formula; method; remark; Φ_Bn [eV]
Ta5Si3 deposited on ZnTe(001); ML-r2SCAN with HSE06 band edges; this method failed a lab check; 1.35
W2B deposited on GaN(000-1); ML-r2SCAN with HSE06 band edges; this method failed a lab check; 0.41
NbRh deposited on Si(111); ML-r2SCAN with HSE06 band edges; this method failed a lab check; 0.52
ScSe deposited on ZnS(001); ML-r2SCAN with HSE06 band edges; this method failed a lab check; 0.96